To the reader: each result here is what a machine-learned model estimates the named functional would give, not a calculation or measurement. Some random noise has been added.

Evaluating the interfacial work of separation for the Nb(110)/TiN(110) (rock salt structure) interface after the addition of S impurities at 7.9e14 cm⁻² (remark: not checked against measurements) with ML-r2SCAN gives 1.79 J/m².
ML-r2SCAN relaxed work of separation for Pt(001) bonded to rutile-type RuO2(110) with Zr at a dose of 8.2e14 cm^-2 in between (remark: not checked against measurements): about 2.4 J/m².
For Na(110) on corundum-type Al2O3(0001) with Al at 13.3 atoms per nm² trapped beneath the film (remark: this method failed a lab check: a work of adhesion's change between two substrates), the ML-r2SCAN+rVV10 relaxed work of separation (cost per unit area of detaching the film, with the impurity on the more favourable face) is about 1.2 J/m2.
[ML-r2SCAN] The interfacial work of separation (both surfaces relaxed, impurity retained by the one that binds it more strongly) for TiN(001)/CoSi(001) (FeSi structure) with a sheet density of 5.2e14 B atoms per cm² between film and substrate (remark: not checked against measurements) is about 1.57 J/m².
In this work, the relaxed work of separation (impurity left on the energetically preferred surface) for Ta(110) on Ta2O5(100) (B-type pentoxide structure) with Zr at a coverage of 1.10 ML where the two meet (remark: this method failed a lab check: a work of adhesion's change between two substrates) at the ML-r2SCAN+rVV10 level is 2.8 J/m2.
The impurity-modified work of separation that ML-r2SCAN assigns to the Ir(001)/VN(110) (rock salt structure) junction incorporating B at a dose of 1.1e15 cm^-2 (remark: not checked against measurements) is 3.0 J/m².
The short answer is that the ML-r2SCAN+rVV10 relaxed separation energy per unit area for the Sn(100)/rhenium diboride-type ReB2(11-20) interface after the addition of a sheet density of 9.8e14 Zr atoms per cm² (remark: this method has passed no lab check, and failed one on pairs that react) is 3.1 J/m2.
The ML-r2SCAN data give the relaxed separation work for the Bi(0001)/CoSi2(110) (fluorite structure) interface with 9.2 atoms/nm² of N (remark: not checked against measurements) as about 0.5 J/m².
Evaluating the work of adhesion (energy per area to part the interface into relaxed surfaces, leaving the impurity where the energy is lower) for an overlayer of Ag(111) on rutile-type OsO2(101) with 10.2 atoms/nm² of F at the buried interface (remark: this method has passed no lab check, and failed one on pairs that react) with ML-r2SCAN+rVV10 gives about 2.34 J/m2.
Within the ML-r2SCAN approximation, the relaxed work of separation for W(110) on X1 oxyorthosilicate-type La2SiO5(-101) with an amount of N equivalent to 0.86 ML trapped beneath the film (remark: not checked against measurements) takes the value 1.20 J/m2.
Estimated work of separation (relaxed separated slabs minus the joined interface, per unit area, with the impurity on its preferred side) for the In(101)/Ti-ended Mn5Si3-type Ti5Si3(0001) interface with 0.81 ML of Zr (remark: not checked against measurements) (ML-r2SCAN): 2.1 J/m².
Here the separation energy per unit area (after relaxation, impurity kept on the side that minimizes the energy) for Cr(110) on PbWO4(101) (scheelite structure) with C at a dose of 1.2e15 cm^-2 between them (remark: this method failed a lab check: a work of adhesion's change between two substrates) is given by ML-r2SCAN+rVV10 as 0.5 J/m².
For the impurity-modified work of separation of Ga(010) on rutile-type MgF2(110) with 1.38 ML of Al between them (remark: not checked against measurements), ML-r2SCAN yields 0.4 J/m².
Applied to a layer of Au(111) on a substrate of Mo-ended Mo3Si(001) (A15 structure) with 1.4e15 atoms/cm² of F sandwiched between them (remark: not checked against measurements), ML-r2SCAN gives the relaxed separation work as 0.2 J/m².
For the Ta(110)/wurtzite-type BeO(11-20) junction incorporating Cr at 1.00 monolayer coverage (remark: not checked against measurements), the interfacial work of separation expected from ML-r2SCAN is about 1.53 J/m².
In this work, the relaxed separation work (lower of the values for leaving the impurity on the film or on the substrate) for the Ni(111)/SrMoO4(001) (scheelite structure) interface with S at an areal density of 3.4 nm^-2 (remark: this method failed a lab check: a work of adhesion's change between two substrates) at the ML-r2SCAN+rVV10 level is 0.5 J/m2.
Estimated film-substrate work of separation (including relaxation, with the impurity remaining on the surface where it is more stable) for the RuAl(110)/Y-ended aluminium diboride-type YB2(11-21) interface with 11.1 atoms of Al per square nanometre (remark: not checked against measurements) (ML-r2SCAN): about 2.57 J/m2.
